Machine-learning estimates (not first-principles results)

- Dy₂SeTe₄ (No. 74): ML-r²SCAN+rVV10 cohesive energy 4.4 eV per atom
- Mg3Ge6Sb8 (P21/c): ML-r²SCAN cohesive energy 3.0 eV per atom
- Ti₄Co₃Ni₄Mo₂Pt₃ (No. 139): ML-r²SCAN cohesive energy 5.5 eV per atom
- Hf2Ti2Ir3Au (Pbcn): ML-r²SCAN cohesive energy 6.7 eV per atom
- C₇HClKBrO₄ (No. 14): ML-r²SCAN+rVV10 cohesive energy 5.4 eV per atom
- AgAc4In2N3 (R-3m): ML-r²SCAN cohesive energy 4.5 eV per atom
- Sc5NiRu4 (P4/mmm): ML-r²SCAN cohesive energy 5.6 eV per atom
- Y₈Si₅Ge (No. 82): ML-r²SCAN cohesive energy 5.1 eV per atom
- Zn₄(NH₂)₂ClF₅ (No. 6): ML-r²SCAN cohesive energy 3.4 eV per atom
- Ra8Br8Cl7F (Pnma): ML-r²SCAN+rVV10 cohesive energy 4.3 eV per atom
- Ba2SiB2Os (P-42m): ML-r²SCAN cohesive energy 5.2 eV per atom
- CoSb₂Te₅ (No. 1): ML-r²SCAN+rVV10 cohesive energy 3.0 eV per atom
- Al₁₀B₈Au₂O₁₉ (No. 15): ML-r²SCAN cohesive energy 6.4 eV per atom
- ZrMnGe (No. 129): ML-r²SCAN cohesive energy 4.9 eV per atom
- K2Pd4Sb2P (I-4m2): ML-r²SCAN cohesive energy 3.4 eV per atom
- RbEuMnH₆ (No. 216): ML-r²SCAN cohesive energy 2.5 eV per atom
- CrAu6In3 (R-3): ML-r²SCAN cohesive energy 3.3 eV per atom
- Zr₁₀Si₃S₂₆ (No. 136): ML-r²SCAN cohesive energy 5.3 eV per atom
- CaGaAl (Pnma): ML-r²SCAN cohesive energy 3.3 eV per atom
- Zr2FeSi3Ge2 (P-3m1): ML-r²SCAN cohesive energy 5.1 eV per atom
- SrMn₂CrH₈ (No. 164): ML-r²SCAN cohesive energy 2.7 eV per atom
- PaNS (No. 62): ML-r²SCAN cohesive energy 6.8 eV per atom
- Ca3ZrAs4 (Cmmm): ML-r²SCAN+rVV10 cohesive energy 4.4 eV per atom
- Al₅Ge₂ (No. 66): ML-r²SCAN cohesive energy 3.5 eV per atom
- PdCd₄ (No. 229): ML-r²SCAN cohesive energy 2.0 eV per atom
- La₅In₄Ge (No. 123): ML-r²SCAN cohesive energy 4.0 eV per atom
- Rb₂CdO₂ (No. 14): ML-r²SCAN cohesive energy 2.9 eV per atom
- Ba₃Sr₃Ca₄Y₂Pd₃ (No. 123): ML-r²SCAN cohesive energy 2.9 eV per atom
- GaAgRh₄Se₈ (No. 193): ML-r²SCAN cohesive energy 3.9 eV per atom
- AuGaPd (No. 216): ML-r²SCAN cohesive energy 3.8 eV per atom
- Rh₃Ag₂Au₃ (No. 74): ML-r²SCAN cohesive energy 4.0 eV per atom
- La₃AlNi₃Ge₂Pt₇ (No. 62): ML-r²SCAN cohesive energy 5.7 eV per atom